Machine-learning estimates, not calculations

surrogate r2SCAN+rVV10 run on indium phosphate (011) [Cmcm] with a chromium tetraboride (101) [Pnnm] overlayer (remark: this method failed a lab check: work of separation) finished: work of separation = 1.58 J/m²